Rough figures, taken from calculations and perturbed at random

approximate hybrid DFT (HSE06) predicts that a Cl substitutional on O adjacent to a Sc substitutional on Zr (Cl_O–Sc_Zr) in monoclinic zirconium oxide (P2₁/c, monoclinic) has a transition level above valence band (+2/0) of 0.7 eV.

approximate hybrid DFT (HSE06) gives an Al substitutional on Si adjacent to a Sc substitutional on Si (Al_Si–Sc_Si) in 4H-silicon carbide a binding energy (positive if they attract) (Al_Si(-1) + Sc_Si(-1) → Al_Si–Sc_Si(-2)) of -0.28 eV.

approximate hybrid DFT (HSE06) gives a Ga substitutional on Al adjacent to interstitial H (Ga_Al–Hᵢ) in wurtzite aluminum nitride a binding energy (positive if they attract) (Ga_Al(0) + H_i(-1) → Ga_Al–H_i(-1)) of -0.13 eV.

approximate hybrid DFT (HSE06) gives a C substitutional on N adjacent to interstitial F (C_N–Fᵢ) in hexagonal gallium(III) nitride (remark: C_N–F_i can rearrange into a lower defect; F_i can rearrange into a lower defect) a binding energy (positive if they attract) (between neutral defects) of 1.88 eV.

approximate hybrid DFT (HSE06) gives La on Hf's site next to Sc on Hf's site in monoclinic HfO2 (P21/c) (remark: the host may rearrange around La_Hf–Sc_Hf(+1); a lower state of La_Hf–Sc_Hf(+1) may be missing; the host may rearrange around La_Hf(+1)) a binding energy (positive if they attract) (La_Hf(+1) + Sc_Hf(0) → La_Hf–Sc_Hf(+1)) of 1.56 eV.

approximate hybrid DFT (HSE06) predicts that Ga on Si's site next to P on Si's site in alpha-quartz SiO2 (P3221) has a binding energy (positive if they attract) (Ga_Si(0) + P_Si(+1) → Ga_Si–P_Si(+1)) of 0.18 eV.

approximate hybrid DFT (HSE06) gives a Mg substitutional on Al adjacent to interstitial Cu (Mg_Al–Cuᵢ) in alpha-aluminium oxide (remark: Mg_Al–Cu_i can rearrange into a lower defect) a binding energy (positive if they attract) (Fermi level at mid-gap) of 0.55 eV.

approximate hybrid DFT (HSE06) gives a Ti substitutional on Ga adjacent to a Zn substitutional on Ga (Ti_Ga–Zn_Ga) in beta-gallia a binding energy (positive if they attract) (Ti_Ga(+1) + Zn_Ga(0) → Ti_Ga–Zn_Ga(+1)) of 0.44 eV.

approximate hybrid DFT (HSE06) gives diffusion of interstitial Sn in scandium(III) oxide (Ia3̄, cubic) (bixbyite, q = 0) a migration barrier (in all three dimensions) of 2.59 eV.

approximate hybrid DFT (HSE06) predicts that a Si substitutional on Y adjacent to the O self-interstitial (Si_Y–Oᵢ) in cubic yttrium(III) oxide (Ia3̄, cubic) (remark: the host may rearrange around Si_Y–O_i(+3)) has a transition level above valence band (+3/+1) of 0.9 eV.

approximate DFT (r2SCAN) gives Al migration by the interstitial mechanism in C (Fd-3m) (diamond-cubic, charge +1) a migration barrier (in all three dimensions) of 0.53 eV.

approximate hybrid DFT (HSE06) predicts that an Al substitutional on Zr adjacent to a La substitutional on Hf (Al_Zr–La_Hf) in HZO (Pc, monoclinic) (atomically ordered alloy) (remark: the host may rearrange around Al_Zr–La_Hf(+2); the host may rearrange around Al_Zr(+1); the host may rearrange around La_Hf(+1)) has a binding energy (positive if they attract) (Al_Zr(+1) + La_Hf(+1) → Al_Zr–La_Hf(+2)) of 1.23 eV.

approximate hybrid DFT (HSE06) gives Bi on a lattice site adjacent to Ge on a lattice site (Bi_Si–Ge_Si) in diamond cubic silicon (Fd3̄m, cubic) a binding energy (positive if they attract) (Fermi level at mid-gap) of 0.28 eV.